Output of a DFT surrogate for known or invented materials.

Calculations on a hydrogen interstitial defect (H_i) in GeSi8C9 (space group P6_3cm, #185) with an ML model of the study of a defect (r2SCAN+rVV10, against HSE06's band edges) (remark: further charges may be stable) yield a ΔE_f of the defect at midgap under optimal growth conditions for its formation of 2.89 eV. With ML-r2SCAN with HSE06 band edges, we obtain for an arsenic dopant on a sulfur site (As_S) in OsPS (space group P2_1/c, #14) (in the growth environment that most promotes this defect) (remark: further charges may be stable) a defect formation energy with E_F halfway between the VBM and CBM of 0.71 eV.